Estimated by a model fitted to DFT

4H-SiC, nearest-neighbour configuration of B substituting for C and the Fe_i defect
functional: surrogate HSE06
remark: shallow levels aren't counted
position of the +1/0 level above the VBM: 1.23 eV

bulk hexagonal BN, nearest-neighbour pair of a single Y atom replacing B and Si substituting for N
functional: ML-predicted HSE06
binding energy of the pair in charge state +1: 1.32 eV

monoclinic HfO2, interstitial Cu in charge state 0
functional: ML-predicted r2SCAN
rate-limiting migration barrier: 1.91 eV

ZrN, Ag_N-V_N pair, rock-salt
functional: estimated r2SCAN
rate-limiting migration barrier: 3.68 eV

wurtzite GaN, W on Ga's site next to interstitial Li
functional: ML-predicted HSE06
remark: shallow levels aren't counted
+1/0 level below the conduction band minimum: 0.24 eV

θ-Al2O3, Ga_Al-Te_O complex
functional: ML-estimated HSE06
binding energy (positive if they attract) (Ga_Al(0) + Te_O(+2) → Ga_Al–Te_O(+2)): 0.27 eV

InGaZnO4 [P2/m], 1NN complex of Ba substituting for Ga with a single Fe interstitial, an ordered alloy
functional: ML-HSE06
remark: shallow levels aren't counted
transition level above valence band (+1/0): 2.14 eV

silicon, Sb on interstitial sites carrying total charge -1
functional: ML-predicted r2SCAN
long-range migration barrier: 0.97 eV

2H-WSe2 [P63/mmc], one Be atom in an interstitial position next to the Ta_W substitutional defect
functional: ML-predicted HSE06
stabilization energy of the pair in Ta_W(-1) + Be_i(+2) → Ta_W–Be_i(+1): 1.01 eV

LaAlO3 [R-3c], interstitial Ta atoms with charge +5, rhombohedral
functional: surrogate r2SCAN
diffusion barrier: 3.16 eV

α-quartz SiO2, Na-on-Si substitution and N at a site normally held by O side by side
functional: ML-HSE06
energy released by the reaction N_O(0) + Na_Si(0) → N_O–Na_Si(0): 3.61 eV

rutile SnO2 [P42/mnm], B_Sn substitutional defect directly beside Si at a site normally held by Sn
functional: surrogate HSE06
binding energy for B_Sn(+1) + Si_Sn(0) → B_Sn–Si_Sn(+1): 0.98 eV

ZnTe, Nb on Zn moving with a neighbouring V_Zn with charge -2, zinc-blende
functional: ML-estimated HSE06
kinetic barrier to long-range diffusion: 1.55 eV

monoclinic ZrO2, +1 state of mobile interstitial Na
functional: surrogate HSE06
migration enthalpy: 2.28 eV

wurtzite AlN, nearest-neighbour configuration of a single Mg atom replacing Al and La at a site normally held by Al
functional: ML-estimated HSE06
remark: shallow levels aren't counted
+1/0 level, VBM-referenced: 0.48 eV

zinc-blende ZnS [F-43m], one Sr atom in place of a host Zn atom with the Hf-on-Zn substitution as its nearest neighbour
functional: ML-estimated HSE06
association energy for Hf_Zn(0) + Sr_Zn(0) → Hf_Zn–Sr_Zn(0): 0.16 eV